Machine-learning estimates, not calculations

Compound  Theory  Remark  Result
Pm-3m NbIr3(100)/P63/mmc TlInS2(10-10) interface  ML-r2SCAN+rVV10  this method failed a lab check: work of separation  work of separation per unit area 2.33 J m⁻²
P-421c Pd4Se(001)/Fm-3m LaMg3(100) interface  ML-r2SCAN+rVV10  -  work of separation per unit area 4.06 J m⁻²
P-3m1 Ta2C(10-10)/Pm-3n Nb3Pt(100) interface  ML-r2SCAN+rVV10  -  work of separation per unit area 6.13 J m⁻²
Pm-3m SrHg(100)/P-421c Pd4S(001) interface  ML-r2SCAN+rVV10  -  work of separation per unit area 2.78 J m⁻²
Fm-3m Pd(111) on Fm-3m Ir(111)  ML-r2SCAN+rVV10  -  work of separation per unit area 4.8 J m⁻²
Pnnm Pd2B(010) on R-3m YOF(0001)  ML-r2SCAN+rVV10  this method failed a lab check: work of separation  work of separation per unit area 0.52 J m⁻²
Pm-3n V3Sn(100)/Pnma TiSi(210) interface  ML-r2SCAN+rVV10  -  work of separation per unit area 3.55 J m⁻²
P42/mnm IrO2(101) on P-3m1 Mg3Sb2(10-11)  ML-r2SCAN+rVV10  this method failed a lab check: work of separation  work of separation per unit area 2.4 J m⁻²
I41md NbP(103)/P6222 NbGe2(10-10) interface  ML-r2SCAN+rVV10  -  work of separation per unit area 2.55 J m⁻²
Si-terminated CoSi(111)–Ir(111) interface  ML-r2SCAN+rVV10  this method has passed no lab check, and failed one on pairs that react  interface separation energy 4.1 J m⁻²
Pm-3m HoRh(111) on P-31m Ta2N(10-10)  ML-r2SCAN+rVV10  -  work of separation per unit area 3.84 J m⁻²
Fm-3m PaN(111)/Fm-3m PtIn2(111) interface  ML-r2SCAN+rVV10  -  work of separation per unit area 2.54 J m⁻²
Fm-3m Pd(111)/C2/c SnNb2O6(100) interface  ML-r2SCAN+rVV10  this method failed a lab check: work of separation  work of separation per unit area 1.41 J m⁻²
P42/n Nb3Si(100)/Fm-3m LuS(100) interface  ML-r2SCAN+rVV10  -  work of separation per unit area 2.43 J m⁻²
I4/mmm TaNi2(001) on P63/mmc Hf(10-10)  ML-r2SCAN+rVV10  -  work of separation per unit area 4.59 J m⁻²
Fm-3m SrCl2(111)/R-3c TeO3(0001) interface  ML-r2SCAN+rVV10  -  work of separation per unit area 0.83 J m⁻²